Approximate values from a learned model for known or invented materials (not simulated directly)

ErGa₂/InP(001) metal-semiconductor junction
functional: ML-DFT-r2SCAN
interface energy per unit area: -0.1 J/m2

K₁₂MnRe₃H₆F₁₈ (space group No. 225)
functional: ML-DFT-HSE06
estimated band gap: 2.8 eV

SrLaBi₃I₄O₅ (space group No. 8)
functional: ML-r²SCAN+rVV10
effective mass of holes: 1.1 m_e

AgSb2F11 (space group I4/mcm)
functional: ML-DFT-r2SCAN
electron effective mass m*: 0.6 m_e

In₂Al₆O₁₅ (space group No. 2)
functional: ML-DFT-r2SCAN
rigidity modulus: 89 GPa

Zr₃₂Si₆₈ glass (ρ = 2.199 g/cm³)
functional: ML-DFT-r2SCAN
remark: a learned potential made the glass
ε_s: 18

amorphous SiO₂/HfO₂ stack with an oxide layer whose cations are 75% tin and 25% zirconium
functional: ML-DFT-r2SCAN
remark: a learned potential made the glass; this method failed a lab check; the HfO2 is largely crystalline
V_t shift: -0.06 V

RbSmGa₄ (space group No. 88)
functional: ML-r²SCAN+rVV10
remark: without LO-TO splitting
highest-frequency Γ mode without LO–TO splitting: 223 cm-1